{"compound": "Zn4Cd5GeTe3Se8", "space_group": "P21", "method": "ML-r2SCAN+rVV10", "predicted band gap [eV]": 1.00}
{"compound": "BaCu₃GdLaO₁₇Sc₆", "space_group": "No. 100", "method": "ML-r2SCAN, quasi-harmonic to first order", "r2SCAN-calculated average linear thermal expansivity at T = 300 K [×10⁻⁶ K⁻¹]": 9.0}
{"compound": "Ag₂LuZn₃", "space_group": "No. 191", "method": "ML-DFT-r2SCAN", "bulk resistivity at room temperature [μΩ-cm]": 15.1}
{"compound": "Ag₂HgSSnTe₃", "space_group": "No. 8", "method": "ML-HSE06+D3", "static dielectric constant κ": 14.8}
{"compound": "Cmcm VB(010) on Pca21 CoAsS(100), fit 2", "method": "ML-r2SCAN+rVV10", "remark": "this method failed a lab check", "work of separation W_sep [J m⁻²]": 3.48}
{"compound": "LuRu on amorphous ZrO2", "method": "ML-DFT-r2SCAN", "remark": "a learned potential made the glass; this method failed a lab check", "effective gate work function φm,eff [eV]": 3.65}
{"compound": "Sr4B2IBrN4", "space_group": "P-1", "method": "ML-GW (G0W0 from r2SCAN)", "predicted band gap [eV]": 4.73}
{"compound": "Br₂Eu₂Se", "space_group": "No. 164", "method": "ML-r2SCAN+rVV10", "predicted band gap [eV]": 0.29}
{"compound": "amorphous As₅₈S₄₂", "method": "an ML model of a learned potential", "ρ [g/cm³]": 3.42}
{"compound": "1T-TaS₂/WSi₂N₄ monolayer", "method": "ML-r2SCAN+rVV10", "energy per unit area to separate the interface into unrelaxed slabs [J m⁻²]": 0.32}
{"compound": "Cu₂Pd₂Sb (0001)", "space_group": "No. 166", "method": "ML-RPBE", "ΔE_H (RPBE) [eV]": 0.12}
{"compound": "a-Al₀.₈Sm₀.₂O₁.₅ in contact with Si₃Ge", "method": "ML-r2SCAN with hybrid band edges", "remark": "a learned potential made the glass; this method failed a lab check; 4f levels left out", "conduction-band edge of Al₀.₈Sm₀.₂O₁.₅ above that of Si₃Ge [eV]": 1.98}